Machine-learning estimates (not simulated directly):

With ML-GGA-PBEsol, we obtain for Y8IrAu2 (C2/m) a ρ(300 K) of 110 uOhm cm. Calculations on Ti3NiAl2Ga (#227) with ML-GGA-PBEsol yield a ρ(300 K) of 152 uOhm cm. With ML-r²SCAN, we obtain for In2SnO2 (#63) a ρ(300 K) of 30.4 uOhm cm. Calculations on Sc2RhIrGa4 (#38) with ML-r²SCAN yield a ρ(300 K) of 37.2 uOhm cm. With ML-GGA-PBEsol, we obtain for Zr2CAu (#123) a ρ(300 K) of 31.2 uOhm cm. With ML-r²SCAN, we obtain for CsSc18C9 (#162) a ρ(300 K) of 57 uOhm cm. With ML-r²SCAN, we obtain for BaCa2Zr4As7 (C2/m) a ρ(300 K) of 53 uOhm cm. Calculations on Sc4GaC2Sb (#187) with ML-r²SCAN yield a ρ(300 K) of 22.0 uOhm cm. With ML-GGA-PBEsol, we obtain for manganese monoantimonide (#141) a ρ(300 K) of 30.6 uOhm cm. With ML-r²SCAN, we obtain for ordered Al1.5Ga2.5Pt5F (#156) a ρ(300 K) of 19.2 uOhm cm. Calculations on Hf3PtZn2 (#164) with ML-r²SCAN yield a ρ(300 K) of 100 uOhm cm. Calculations on ZrCu5 (#191) with ML-GGA-PBEsol yield a ρ(300 K) of 18.6 uOhm cm.